Estimates for ideal, clean interfaces

ML-predicted r2SCAN+rVV10 predicts that FePt(100) deposited on Al(111) has an ideal work of separation of 4.5 J m⁻².
ML-predicted r2SCAN+rVV10 predicts that Cu(100) deposited on NaLuS2(0001) (remark: this method failed a lab check: work of separation) has an ideal work of separation of 0.5 J m⁻².
ML-predicted r2SCAN+rVV10 predicts that SrMg(100) deposited on ScN(100) (remark: this method failed a lab check: work of separation) has an ideal work of separation of 1 J m⁻².
ML-predicted r2SCAN+rVV10 predicts that MnIr(110) deposited on TiRu(111) has an ideal work of separation of 4.6 J m⁻².
ML-predicted r2SCAN+rVV10 predicts that NdMg2(111) deposited on LaH2(111) has an ideal work of separation of 1.3 J m⁻².
ML-predicted r2SCAN+rVV10 predicts that Im-3m K(111) on I4/mmm TaNi2(110) has an ideal work of separation of 1.1 J m⁻².
ML-predicted r2SCAN+rVV10 gives LiZn(111) deposited on Hf3AlN(001) an ideal work of separation of 2.1 J m⁻².
ML-predicted r2SCAN+rVV10 predicts that AlTaO4(010) deposited on MoSe2(0001) has an ideal work of separation of 0.4 J m⁻².